an ML model of a learned potential gives amorphous As54La40Sr6 oxynitride with 13% N a density of 5.06 g/cm3.
ML-r²SCAN predicts that Sr4SnO6 (R-3c) (at 300 K) has a κ_L (isotopically pure) of 3.4 W/m·K.